Surrogate-model predictions for possibly hypothetical materials (not calculations).

compound, space group, method, remark, result
interface between PtHf and amorphous SiO₂, -, ML-r²SCAN, a learned potential made the glass; this method failed a lab check, eWF 3.84 eV
BL LaBr₂, -, ML-r2SCAN+rVV10, this method failed a lab check, energy per unit area required to separate the layers 0.201 J/m2
LiAg₂Bi₃S₆, No. 82, ML-r²SCAN, -, optical permittivity ε_opt 10.6
non-crystalline Ti₀.₄₁La₀.₄Nb₀.₁₉O₁.₉, -, ML-r2SCAN with HSE06's shift, a learned potential made the glass; this method failed a lab check, estimated Tauc-plot optical bandgap 4.43 eV
CuVSi₄O₁₁, No. 33, ML-r2SCAN+U and HSE06, -, low-frequency dielectric constant 5.29
Ba₅Co₅O₁₃F, No. 9, ML-HSE, -, estimated E_g 2.16 eV
BiPdSbO₆, No. 149, ML-r²SCAN, without LO-TO splitting, maximum zone-center phonon frequency (no LO-TO splitting) 653 cm-1
non-crystalline Sb₀.₃₄Ge₀.₃P₀.₂₃Te₀.₁₃, -, ML-r2SCAN with HSE06's shift, a learned potential made the glass; this method failed a lab check, estimated Tauc-plot optical bandgap 0.27 eV